* Cs2LiTb4CuSe8 (space group P-1): ML-r²SCAN energy of formation -1.9 eV/atom
* lanthanum yttrium magnesium oxide LaYMgO₄ (space group P3̄m1): ML-r2SCANh static permittivity 21
* Mg₃V₈Zn₃Ir₃ intermetallic (space group P4/mmm), (001)-oriented surface: ML-r2SCAN+rVV10 work function 3.4 eV
* P-3m1 PtSe2(0001) on R-3m RbLaSe2(10-14): ML-r2SCAN+rVV10 with HSE06 band edges (remark: this method failed a lab check) electron barrier 2.2 eV
* calcium cobalt iron fluoride CaCoFeF₆ (space group P4₂nm): ML-r2SCAN+U and HSE06 electronic permittivity 2.2
* Sc₅CS₃ (space group R3̄m): ML-r2SCAN, from the Fermi surface mean plasma frequency 2.9 eV
* Ac₃Sb₂O₂N₅ (space group I4/mmm): ML-r²SCAN mean electron mass 0.21 m_e
* Sc8Zr2Gd (space group C2/m): ML-r²SCAN shear modulus 29 GPa
* Si/Zn₀.₀₆₂₅Cd₀.₃₇₅Mg₀.₅₆₂₅S heterostructure, pseudomorphic on Si₀.₅Ge₀.₅(001): ML-HSE06 with spin–orbit coupling (remark: this method failed a lab check) electron barrier from the first layer into the second 0.3 eV
* CdSe/Zn₀.₀₆₂₅Cd₀.₉₃₇₅Se heterostructure, pseudomorphic on GaSb(001): ML-HSE06 with spin–orbit coupling (remark: this method failed a lab check) hole barrier from the first layer into the second 0.0 eV
* barium arsenide Ba₃As₁₄ (space group P2₁/c), Sn_As center, defect formation energy minimized over growth conditions: ML-r2SCAN+rVV10 with HSE06 band edges (remark: further charges may be stable) formation energy with Fermi level in mid gap 0.6 eV
* KCs2TaTe4 (space group I-42m): ML-r2SCAN+rVV10 mean electron mass 0.9 m_e
* magnesium aluminum zirconium nitride MgAlZrN₃ (space group P3₁12): ML-r²SCAN bulk modulus 191 GPa
* Ce₂CuAgTe₂Se₂ (space group P1̄): ML-r2SCAN+rVV10 estimated band gap 0.6 eV
* tantalum palladium selenide Ta₂Pd₃Se₈ (space group Pbam), Pdᵢ center: ML-HSE06 (remark: further charges may be stable) transition level above valence band (+1/0) 0.4 eV
* Y₂SiS (space group R3̄m): ML-r2SCAN+rVV10 bulk modulus 78 GPa
* Rh2CuZr (space group C2/m): ML-r²SCAN estimated band gap 0.0 eV
* Zr2NAs (space group P63/mmc): ML-r²SCAN plasma frequency 3.1 eV
* zinc manganese tin oxide Zn₂MnSnO₆ (space group Imma): ML-r2SCAN+U and PBEsol+U static permittivity 17
* glassy Si-Zr-O-N (cation ratio Si:Zr = 70:30, N/(N+O) = 0.56): ML-r²SCAN (remark: a learned potential made the glass) static dielectric constant 12
* tungsten cobalt phosphide W₂CoP₃ (space group C2/m), (112)-oriented surface: ML-r²SCAN surface energy 1.8 J/m2
* Ge₃C₃Sb₂ (space group P3̄m1), Ge and Sb on each other's sites, charge: 0: ML-r²SCAN energy to exchange two nearby atoms 0.6 eV
* Ba₃(BO₃)P (space group P6₃/mmc), Ga_B center: ML-HSE06 (remark: further charges may be stable) transition level above valence band (0/-1) 1.6 eV
* NiPd₂Sn₂ intermetallic (space group I4/mmm), Pd and Sn on each other's sites, charge: 0: ML-r²SCAN energy to exchange two nearby atoms 1.6 eV